Estimated by a model fitted to DFT

{"compound": "Ti(0001) on ThO2(111) (fluorite structure)", "method": "ML-r2SCAN+rVV10", "remark": "this method failed a lab check: a work of adhesion's change between two substrates", "work of separation [J/m²]": 1.9}